# Neural-network predictions for real and hypothetical materials (not simulated directly)

Calculations on Mg migration by the interstitial mechanism in Mg3BeS4 (I-42m) (charge: 2, path: the easiest) with ML-HSE06 on a learned potential's paths yield an Em of 0.83 eV.
Calculations on interstitial F diffusion in CdCuF₅ (P-1, #2) (ion charge: -1, path: the easiest) with ML-HSE06 on a learned potential's paths yield an Em of 0.49 eV.